{"formula": "SrSe(100) [Fm-3m]/CuAlS2(101) [I-42d]", "xc": "ML-r2SCAN+rVV10", "remark": "this method failed a lab check", "work of separation [J/m2]": 0.5}
{"formula": "Pt(111) [Fm-3m]/TiIr3(100) [Pm-3m]", "xc": "ML-r2SCAN+rVV10", "remark": "this method failed a lab check", "work of separation [J/m2]": 5.7}
{"formula": "Bi2MoO6(100) [Pca21]/InAs(110) [F-43m]", "xc": "ML-r2SCAN+rVV10", "remark": "this method failed a lab check", "work of separation [J/m2]": 0.6}
{"formula": "CaSnO3(010) [Pnma]/Y5Ge3(0001) [P63/mcm]", "xc": "ML-r2SCAN+rVV10", "remark": "this method failed a lab check", "work of separation [J/m2]": 4.2}
{"formula": "P63/m Ca5P3O12F(10-11) on P21 Te2O5(001)", "xc": "ML-r2SCAN+rVV10", "remark": "this method failed a lab check", "work of separation [J/m2]": 0.9}
{"formula": "F-43m AlSb(110) on I41/a ZrGeO4(001)", "xc": "ML-r2SCAN+rVV10", "remark": "this method failed a lab check", "work of separation [J/m2]": 0.7}
{"formula": "Fd-3m Ge(111) on Cmc21 Si2N2O(110), fit 2", "xc": "ML-r2SCAN+rVV10", "remark": "this method failed a lab check", "work of separation [J/m2]": 1.5}
{"formula": "Zr(10-11) [P63/mmc]/BiS2(10-1) [C2/m]", "xc": "ML-r2SCAN+rVV10", "remark": "this method failed a lab check", "work of separation [J/m2]": 4.1}
{"formula": "PtSi(101) [Pnma]/CeO2(111) [Fm-3m]", "xc": "ML-r2SCAN+rVV10", "remark": "this method failed a lab check", "work of separation [J/m2]": 1.5}
{"formula": "ZrO2(110) [P21/c]/SrSi6N8(010) [Imm2]", "xc": "ML-r2SCAN+rVV10", "remark": "this method failed a lab check", "work of separation [J/m2]": 2.2}
{"formula": "CuSe2(101) [Pnnm]/Ba5Nb4O15(0001) [P-3m1]", "xc": "ML-r2SCAN+rVV10", "remark": "this method failed a lab check", "work of separation [J/m2]": 0.4}
{"formula": "V2GaC(0001) [P63/mmc]/Ti5Si3(0001) [P63/mcm]", "xc": "ML-r2SCAN+rVV10", "remark": "this method failed a lab check", "work of separation [J/m2]": 4.6}